Estimates, from a fitted model

Columns: ML-estimated thermal conductivity [W/(m K)]; ML-estimated Debye temperature Θ_D [kelvin]
CrSiTe2.3Se0.7 | 1.1 233
LaCa2Sb2 | 1.8 234
Tb2Te3 | 1.1 203
Rb2Ge3P3 | 2.6 235
EuCuSeO | 2.0 245
CsSi2Sb | 2.0 183
O12Rh2W3 | 5.8 314
Nb2Co2O7 [P-1] | 2.5 469